Read every value below as a machine-learned estimate of what the stated method would give, not as a calculation or measurement. Some random noise has been added.

For a system consisting of the Co(0001)/PdCoO2(01-12) junction incorporating 1.0e15 chlorine atoms per square centimetre (remark: not checked against measurements), the ML-estimated r²SCAN relaxed work of separation (impurity left on the energetically preferred surface) is 0.1 J/m².
The ML-estimated r²SCAN value of the work of separation for NiAl(110) in contact with YB2(10-11) across an interface containing hydrogen at 3/4 monolayer coverage (remark: not checked against measurements) is 0.9 J/m².
Within ML-estimated r²SCAN, the work of separation for the Nb(110)-on-Ti-ended Ti2AlN(0001) interface carrying 2.6e14 atoms/cm² of fluorine (remark: not checked against measurements) comes to 3.1 J/m².
Going by ML-estimated r²SCAN, the relaxed interfacial work of separation for an overlayer of Cr(110) on MgO(110) with 1/4 ML of boron at the buried interface (remark: not checked against measurements) should be 2.35 J/m².
When Sb(0001) on YB6(111) with a sheet density of 5.2e14 nitrogen atoms per cm² where the two meet (remark: this method has passed no lab check, and failed one on pairs that react) is treated with ML-estimated r²SCAN+rVV10, the relaxed work of adhesion is 0.4 J/m².
Result for the Ru(0001)/corundum-type In2O3(0001) stack with nitrogen at a dose of 6.4e14 cm^-2 between the layers (remark: this method failed a lab check: a work of adhesion's change between two substrates), ML-estimated r²SCAN+rVV10 level, relaxed interfacial work of separation: about 0.96 J/m².
For reference, the ML-estimated r²SCAN+rVV10 work of separation after relaxation for NiAl(110) on LaAlO3(10-10) with 12.9 atoms/nm² of chlorine between them (remark: this method failed a lab check: a work of adhesion's change between two substrates) is 0.19 J/m².
The interfacial work of separation obtained with ML-estimated r²SCAN+rVV10 for La2O3(0001) covered first with an amount of fluorine equivalent to 1/3 ML and then with Au(111) (remark: this method failed a lab check: a work of adhesion's change between two substrates) is about 1.0 J/m².
For the TiN(001)/Ti-ended Ti3SiC2(0001) interface with boron at a coverage of 1/3 ML (remark: this method has passed no lab check, and failed one on pairs that react), ML-estimated r²SCAN+rVV10 gives the relaxed work of separation as 3.92 J/m².
